Compound, Symmetry, Theory, Result
CaO₂, R3̄m, ML-r2SCAN+U+rVV10 and r2SCAN+U, mean LO phonon frequency ωLO 59 meV
Al₂Zr₆N, I4/mmm, ML-r2SCAN, optical reflectivity R at 550 nm 51 %